ML-r2SCAN predicts that BaCaCuGe2Si [Fmmm] has a stiffness coefficient c<sub>66</sub> of 36.0 GPa.